| Crystal | Functional | Remark | Result |
|---|---|---|---|
| amorphous Ga–Sb–Te–Se (5 at.% Ga, 18 at.% Sb, 61 at.% Te and 16 at.% Se) | ML-HSE06 | a learned potential made the glass | estimated gap without tail states 1.2 eV |
| amorphous Si–As–Se (6 at.% Si, 13 at.% As and 81 at.% Se) | ML-HSE06 | a learned potential made the glass | estimated gap without tail states 2.3 eV |
| amorphous Ga–Ge–As (28 at.% Ga, 55 at.% Ge and 17 at.% As) | ML-HSE06 | a learned potential made the glass | estimated gap without tail states 1.7 eV |
| amorphous silicon magnesium oxide (Mg/(Si+Mg) = 0.24) | ML-HSE06 | a learned potential made the glass | estimated gap with tail states 5.6 eV |
| amorphous Si-O-N (N/(N+O) = 0.32) | ML-HSE06 | a learned potential made the glass | estimated gap with tail states 4.6 eV |
| amorphous Al-La-O-N (cation ratio Al:La = 91:9, N/(N+O) = 0.17) | ML-r2SCAN | a learned potential made the glass | estimated gap with tail states 3.3 eV |
| amorphous Al49As45Sr6 oxynitride with 34% N | ML-r2SCAN | a learned potential made the glass | estimated gap with tail states 2.8 eV |
| amorphous Si–As–Te–Se (10 at.% Si, 54 at.% As, 23 at.% Te and 13 at.% Se) | ML-HSE06 | a learned potential made the glass | estimated gap without tail states 1.7 eV |
| amorphous Ge–Si–Sb–S (35 at.% Ge, 19 at.% Si, 39 at.% Sb and 7 at.% S) | ML-r2SCAN+D3 | a learned potential made the glass | estimated gap without tail states 1.1 eV |
| amorphous La-Si-O-N (cation ratio La:Si = 58:42, N/(N+O) = 0.36) | ML-r2SCAN | a learned potential made the glass | estimated gap with tail states 3.0 eV |
| amorphous Al-Si-La-O-N (cation ratio Al:Si:La = 66:32:2, N/(N+O) = 0.4) | ML-r2SCAN | a learned potential made the glass | estimated gap with tail states 3.1 eV |
| amorphous Si-Al-Y-O-N (cation ratio Si:Al:Y = 63:27:10, N/(N+O) = 0.28) | ML-HSE06 | a learned potential made the glass | estimated gap with tail states 4.6 eV |